| Formula | Symmetry | Method | Estimated band gap [eV] |
|---|---|---|---|
| K2CaNb2O7 | #139 | ML-HSE06 hybrid DFT | 2.91 |
| La3CdAg2Se2I9O33 | #1 | ML-HSE06 hybrid DFT | 3.91 |
| CsLiThO3 | #63 | ML-HSE06 hybrid DFT | 5.17 |
| PbZn3P4O12 | #2 | ML-HSE06 hybrid DFT | 5.26 |
| Pd3Sn2P | #160 | ML-HSE06 hybrid DFT | 0.00 |
| Ba2MgBe6Al3P9 | #173 | ML-HSE06 hybrid DFT | 1.32 |
| C18H48Co4W | R3 | ML-HSE06 hybrid DFT | 3.20 |
| Li8Ce4MnSn3Cl8F24 | P-1 | ML-HSE06 hybrid DFT | 3.75 |